Values estimated by a neural network for real and hypothetical materials (not simulated directly)

Formula & Symmetry & Case & Method & Work function [eV] \\
\hline
tetragonal CCo2CrIn & P4/mmm & (001)-oriented surface & ML-r²SCAN & 4.25 \\
K3Fe8Hg & R3m & (11-20) surface & ML-r²SCAN & 2.66 \\
La3Pd2Cu3 & Cmcm & (010) surface & ML-r²SCAN & 2.65 \\
monoclinic HfMo2Nb6 & C2/m & (203)-oriented surface & ML-r²SCAN & 4.42 \\
tetragonal NiPt & P4/mmm & (111)-oriented surface & ML-r²SCAN & 5.07 \\
Er8Os5Cu3 & P4/mmm & (001) surface & ML-r²SCAN & 3.76 \\
rhombohedral Ni3PbS2Tl & R-3m & (10-11)-oriented surface & ML-r2SCAN+rVV10 & 4.35 \\
triclinic Ca2CoCuO6 & P-1 & (010)-oriented surface & ML-r²SCAN & 5.79 \\
hexagonal Co6CrFe & P-6m2 & (20-21)-oriented surface & ML-r²SCAN & 4.56 \\
orthorhombic Co2CsIr2 & Pmna & (010)-oriented surface & ML-r2SCAN+rVV10 & 1.60 \\
orthorhombic Rh2Sc6Sn & Immm & (100)-oriented surface & ML-r²SCAN & 2.92 \\
cubic Be2MgRh6Si3 & Fm-3m & (110)-oriented surface & ML-r²SCAN & 4.70 \\